Machine-learning estimates for materials that may not exist (not first-principles results).

## tetragonal Am1 F8 K3 (I4/mmm)
ML-DFT (r2SCAN) results
mh* along c: 14 m_0

## BaPb4S5 (Immm)
ML-r2SCAN+rVV10 results
mh* along c: 0.5 m_0

## orthorhombic Lu2 Se4 Sr1 (Pnma)
ML-r2SCAN+rVV10 results
mh* along c: 1.1 m_0

## monoclinic Ca1 F10 Ni2 (Pc)
ML-r2SCAN+U results
mh* along c: 15 m_0

## tetragonal Cs1 Sb3 (I4/mcm)
ML-DFT (r2SCAN) results
mh* along c: 0.6 m_0

## trigonal B2 Na3 O12 Pa3 (P31m)
ML-DFT (r2SCAN) results
mh* along c: 2.6 m_0

## orthorhombic Be1 F4 Li2 (Pnma)
ML-DFT (r2SCAN) results
mh* along c: 10 m_0

## orthorhombic Eu1 K2 Nb5 O15 (Pbam)
ML-DFT (r2SCAN) results
mh* along c: 4 m_0